Surrogate-model predictions

Q: What does ML-HSE06 give for a Ca–As defect pair (Ca(Hf)–As(Zr)) in HfZrO4 (hafnium zirconium oxide) (space group Pc) (an ordered alloy)?
A: The binding energy (positive if they attract) (Fermi level at mid-gap) is 0.71 eV.

Task: estimate the estimated HSE06 result for a Ni–Nb defect pair (Ni(i)–Nb(B)) in h-BN (space group P63/mmc).
Answer: binding energy (positive if they attract) (Nb_B(+2) + Ni_i(+1) → Nb_B–Ni_i(+3)) -0.94 eV

Task: estimate the ML-estimated HSE06 result for a Ti–As defect pair (Ti(Hf)–As(O)) in zircon-type HfSiO4.
Answer: binding energy (positive if they attract) (As_O(-1) + Ti_Hf(0) → As_O–Ti_Hf(-1)) 0.94 eV

Task: estimate the ML-HSE06 result for a Te–C defect pair (Te(Ge)–C(Ge)) in Ge.
Answer: binding energy (positive if they attract) (Fermi level at the valence band's top) -0.21 eV